Machine-learning estimates, not calculations

We ran estimated DFT-HSE06 on P_Si-Pt_Si in zinc blende SiC (remark: shallow levels aren't counted) and found that its (1+/0) charge transition level above the VBM is 0.71 eV.

We ran ML-estimated DFT-HSE06 on Ag_Al-Zr_Al in zinc blende AlAs (space group F-43m) and found that its binding energy of the complex ((Ag_Al–Zr_Al) (q = +1) from Ag_Al (q = 0) + Zr_Al (q = +1), energy released on pairing) is 0.2 eV.

We ran ML-estimated DFT-HSE06 on B_Ti-Co_i in rutile TiO2 (space group P4_2/mnm) and found that its binding energy of the complex ((B_Ti–Co_i) (q = -1) from B_Ti (q = -1) + Co_i (q = 0), energy released on pairing) is 0.78 eV.

We ran ML-estimated DFT-HSE06 on N_S-Ti_W in 2H-WS2 and found that its binding energy of the complex ((N_S–Ti_W) (q = 0) from N_S (q = 0) + Ti_W (q = 0), energy released on pairing) is 0.26 eV.